Estimated by a model fitted to DFT

With ML-HSE06, we obtain for Cd replacing a Ga atom next to Zn substituting for Ga in wurtzite GaN a binding energy (positive if they attract) (Cd_Ga(-1) + Zn_Ga(-1) → Cd_Ga–Zn_Ga(-2)) of -0.49 eV.

Calculations on As migration by the interstitial mechanism in SiC (F-43m) (3C, charge +3) with ML-estimated r2SCAN yield an activation energy for migration of 3.52 eV.

With surrogate HSE06, we obtain for P at a site normally held by O with the In_Hf substitutional defect as its nearest neighbour in baddeleyite-type HfO2 a pair binding energy for a Fermi level at the conduction band's bottom of 0.23 eV.

Calculations on the Nb_Ti-Ta_Ti pair in rutile TiO2 with surrogate HSE06 (remark: shallow levels aren't counted) yield a +2/+1 transition level relative to the CBM (downward) of 0.25 eV.

With surrogate HSE06, we obtain for Ti(i) [+2] in C (Fd-3m) (diamond-cubic) a hopping barrier for long-range diffusion of 2.13 eV.

With surrogate HSE06, we obtain for vanadium migration by the interstitial mechanism in HfSiO4 (I41/amd) (zircon-type, charge 0) a migration barrier of 0.89 eV.

With ML-predicted r2SCAN, we obtain for the +1 state of substitutional As on the Te sublattice diffusing with a Te vacancy in ZnTe (zinc-blende) a hopping barrier for long-range diffusion of 1.59 eV.

With ML-predicted r2SCAN, we obtain for migration of interstitial Y in Al2O3 (C2/m) (θ-phase, charge +1) a migration energy of 1.19 eV.